Estimates for ideal, clean interfaces

ML-predicted r2SCAN+rVV10 run on MoB(001) (I4_1/amd) on GdInO3(10-10) (P6_3cm) (remark: this method failed a lab check: work of separation) finished: work of separation (WoS) = 1.68 J m⁻²
ML-predicted r2SCAN+rVV10 run on Al3Sc(111) bonded to LiYF4(101) (scheelite structure) (remark: this method failed a lab check: a work of adhesion's change between two substrates) finished: interfacial cleavage energy = 0.51 J m⁻²
ML-predicted r2SCAN+rVV10 run on Au(111) (Fm-3m) on BaO(100) (Fm-3m) (remark: this method failed a lab check: work of separation) finished: work of separation (WoS) = 0.75 J m⁻²
ML-predicted r2SCAN+rVV10 run on TaP(101) (I4_1md) on Cs(110) (Im-3m) finished: work of separation (WoS) = 1.37 J m⁻²
ML-predicted r2SCAN+rVV10 run on Mg(10-11) (P6_3/mmc) on TiTc(111) (Pm-3m) finished: work of separation (WoS) = 2.62 J m⁻²
ML-predicted r2SCAN+rVV10 run on Ni2Si(100) (Pnma) on GeO2(01-11) (P3_121) (remark: this method failed a lab check: work of separation) finished: work of separation (WoS) = 2.38 J m⁻²
ML-predicted r2SCAN+rVV10 run on Zr2Ni(211) (I4/mcm) on MoTe2(0001) (P6_3/mmc) (remark: this method failed a lab check: work of separation) finished: work of separation (WoS) = 1.38 J m⁻²
ML-predicted r2SCAN+rVV10 run on Sr(0001) (P6_3/mmc) on CoGa(110) (Pm-3m) finished: work of separation (WoS) = 2.02 J m⁻²